{"compound": "Ca12PdV7O32", "space_group": "P1", "method": "ML-DFT (r2SCAN)", "remark": "without LO-TO splitting", "highest Γ-point phonon frequency [1/cm]": 928}
{"compound": "LiMgYTeO₆", "space_group": "F4̄3m", "method": "ML-DFT (r2SCAN)", "mh* [m_0]": 2.37}